amorphous Al alloy (3.044 g/cc) was studied in ML-r2SCAN+rVV10 (remark: a learned potential made the glass; the potential biases the coordination), where its mean coordination number equals 6.0.
Within ML-DFT-r2SCAN, amorphous Mo<sub>69</sub>Ti<sub>12</sub>Al<sub>12</sub>Nb<sub>7</sub> alloy (remark: a learned potential made the glass) is found to have a mean coordination number of 12.8.
a-Sb<sub>11</sub>Si<sub>26</sub>Se<sub>44</sub>Ga<sub>19</sub> was studied in ML-r2SCAN+rVV10 (remark: a learned potential made the glass), where its mean coordination number equals 3.2.
amorphous Bi28Te38In34 was studied in ML-r2SCAN+rVV10 (remark: a learned potential made the glass), where its mean coordination number equals 3.9.
Within ML-DFT-r2SCAN, amorphous Cu<sub>58</sub>Ta<sub>36</sub>Zr<sub>6</sub> alloy (remark: a learned potential made the glass) is found to have a mean coordination number of 12.3.
a-Ge<sub>38</sub>S<sub>27</sub>Te<sub>35</sub> was studied in ML-r2SCAN+rVV10 (remark: a learned potential made the glass), where its mean coordination number equals 2.8.
Within ML-DFT-r2SCAN, amorphous Fe<sub>46</sub>Co<sub>23</sub>B<sub>21</sub>Ta<sub>10</sub> alloy (remark: a learned potential made the glass) is found to have a mean coordination number of 12.2.
amorphous Ni<sub>56</sub>Sn<sub>31</sub>B<sub>13</sub> alloy was studied in ML-DFT-r2SCAN (remark: a learned potential made the glass), where its mean coordination number equals 10.2.
Within ML-DFT-r2SCAN, amorphous Fe61B27Zr12 (remark: a learned potential made the glass) is found to have a mean coordination number of 11.8.
Within ML-DFT-r2SCAN, amorphous Co75B18Si7 (remark: a learned potential made the glass) is found to have a mean coordination number of 12.1.
a-W<sub>54</sub>N<sub>46</sub> was studied in ML-DFT-r2SCAN (remark: a learned potential made the glass), where its mean coordination number equals 8.1.
Within ML-r2SCAN+rVV10, amorphous Mg20Sb23Sn43Se14 (remark: a learned potential made the glass) is found to have a mean coordination number of 4.4.
Within ML-r2SCAN+rVV10, a-As<sub>60</sub>In<sub>17</sub>Se<sub>23</sub> (remark: a learned potential made the glass) is found to have a mean coordination number of 3.3.
a-As<sub>13</sub>Se<sub>55</sub>Mg<sub>32</sub> was studied in ML-r2SCAN+rVV10 (remark: a learned potential made the glass), where its mean coordination number equals 4.0.
Within ML-r2SCAN+rVV10, amorphous C39H61 at 1.779 g/cm³ (remark: a learned potential made the glass; the potential biases the coordination) is found to have a mean coordination number of 3.8.
Within ML-DFT-r2SCAN, amorphous Fe<sub>67</sub>P<sub>25</sub>Co<sub>8</sub> alloy (remark: a learned potential made the glass) is found to have a mean coordination number of 12.0.